Approximate values from a learned model for possibly hypothetical materials (not simulated directly)

## V$_3$Sn deposited on 6H-SiC(0001)
ML-r²SCAN results
interfacial energy γ: 1.6 J m-2

## PdGa on InP(001)
ML-r²SCAN results
interfacial energy γ: 0.9 J m-2

## WGe2 on AlGaSb2(110)
ML-r²SCAN results
interfacial energy γ: 1.1 J m-2

## LaSi deposited on InGaP$_2$(001)
ML-r²SCAN results
interfacial energy γ: -0.9 J m-2

## Lu$_5$Si$_3$ deposited on Si(110), with interfacial F
ML-r²SCAN results
interfacial energy γ: -0.8 J m-2

## VN on InP(110)
ML-r²SCAN results
interfacial energy γ: 1.0 J m-2

## YGa6 on Si(001)
ML-r²SCAN results
interfacial energy γ: 0.5 J m-2

## VPd$_2$ deposited on Ge(111)
ML-r²SCAN results
interfacial energy γ: -0.2 J m-2

## Sb deposited on c-BN(110)
ML-r²SCAN results
interfacial energy γ: 3.4 J m-2

## ScCu deposited on AlGaAs$_2$(110)
ML-r²SCAN results
interfacial energy γ: -0.8 J m-2

## V$_3$Sb deposited on Ga$_2$AsP(001)
ML-r²SCAN results
interfacial energy γ: 0.7 J m-2

## GdB6 on AlGaAs2(001)
ML-r²SCAN results
interfacial energy γ: 0.7 J m-2

## RuAl deposited on c-BN(110)
ML-r²SCAN results
interfacial energy γ: 3.8 J m-2

## Nb deposited on InGaP$_2$(001)
ML-r²SCAN results
interfacial energy γ: -0.7 J m-2

## Ba on InGaP2(001)
ML-r²SCAN results
interfacial energy γ: -2.2 J m-2

## ScAs deposited on AlGaSb$_2$(110)
ML-r²SCAN results
interfacial energy γ: 0.8 J m-2

## Mo$_3$Ga deposited on Si(100)
ML-r²SCAN results
interfacial energy γ: 1.2 J m-2

## YNi deposited on AlP(001)
ML-r²SCAN results
interfacial energy γ: -0.8 J m-2

## TiCr$_2$ deposited on GaAs(100)
ML-r²SCAN results
interfacial energy γ: 0.4 J m-2

## Zr deposited on ZnO(10-10)
ML-r²SCAN results
interfacial energy γ: -6.0 J m-2

## ZrMo$_2$ deposited on 3C-SiC(110)
ML-r²SCAN results
interfacial energy γ: 1.7 J m-2

## LaSe on InGaAs2(110)
ML-r²SCAN results
interfacial energy γ: 0.3 J m-2

## Ti$_3$Pd$_5$ deposited on H-terminated diamond(110)
ML-r²SCAN results
interfacial energy γ: 0.7 J m-2

## Er$_3$Si$_5$ deposited on ZnSe(110)
ML-r²SCAN results
interfacial energy γ: -0.6 J m-2

## VPd$_2$ deposited on 3C-SiC(110)
ML-r²SCAN results
interfacial energy γ: 1.6 J m-2

## VIr deposited on InP(100)
ML-r²SCAN results
interfacial energy γ: 0.8 J m-2

## WC deposited on O-terminated diamond(100)
ML-r²SCAN results
interfacial energy γ: -0.2 J m-2

## TiTe deposited on AlGaSb$_2$(110)
ML-r²SCAN results
interfacial energy γ: 0.4 J m-2

## HfAl$_3$ deposited on Si(111)
ML-r²SCAN results
interfacial energy γ: 1.1 J m-2

## YAg deposited on diamond(111)
ML-r²SCAN results
interfacial energy γ: 2.4 J m-2

## Li deposited on ZnTe(001)
ML-r²SCAN results
interfacial energy γ: -3.4 J m-2

## ZrVSi on Ge(110)
ML-r²SCAN results
interfacial energy γ: 0.4 J m-2